Machine-learning estimates, not calculations

HfO2 [Pca21], vacancy-mediated Re_Hf (V_Hf partner) in the -1 charge state, polar orthorhombic
functional: estimated r2SCAN
migration barrier: 3.02 eV

ZrO2, Ti_Zr with a neighbouring V_Zr in the -4 charge state, tetragonal
functional: estimated HSE06
migration barrier: 2.98 eV